Estimates, from a fitted model

# ML-estimated lattice thermal conductivity κ_L [W/mK]; ML-estimated volume per atom [Å^3]; ML-estimated bulk modulus [GPa]
WBi2Cl: 1.92 26.8 44
Bi3Ni5As: 1.65 16.87 110
AgLi2As: 1.56 16.04 54
NbC0.25O0.75: 24.4 12.04 260
InNd3S6: 1.72 22.8 77
As2Se2.76Te0.24: 0.81 26.2 20
SrBa2Sb2: 1.08 42.5 27
ZrZn2P11.9As0.1: 5.3 18.82 70
V0.002Al1.002Ni0.2482Cu0.004Co0.7448 (space group P4/mmm, #123): 16.3 11.92 170
PbSe0.37S0.63: 1.37 27.0 53
ZnAsTb: 4.02 20.6 79
RuGe0.4Sb2Te0.6: 1.83 23.0 90
Pd2AuSb3: 1.52 20.8 100
Cu0.01Bi2Te2O0.75S0.25: 0.58 28.6 41
CoGa2Te: 3.02 19.06 71
RbEuSb: 0.82 40.5 21